Surrogate-model predictions

According to ML-estimated r2SCAN+rVV10, Ti5Al2C3(0001) with a DyH2(111) overlayer has a work of separation W_sep of 2.5 J/m².
At the ML-estimated r2SCAN+rVV10 level, SmSI(0001) with a HgF2(110) overlayer shows a work of separation W_sep of 0.3 J/m².